ML-r²SCAN+rVV10 with HSE06 band edges gives As on O's site in SeI2O6 (C2/c) (remark: further charges may be stable) a transition level above valence band (0/-1) of 1.74 eV. ML-DD-RSH-CAM gives interstitial O in Ca2PbO4 (Pbam) (remark: further charges may be stable) a transition level above valence band (0/-1) of 3.23 eV.